A fitted model's guesses for known or invented materials

When ordered Sr₀.₅Ca₀.₅Sc₂O₄ (R3m, No. 160) (at a temperature of 300 K) is calculated with ML-r2SCAN, the heat capacity weighted anharmonic linewidth percent of frequency is 2.18.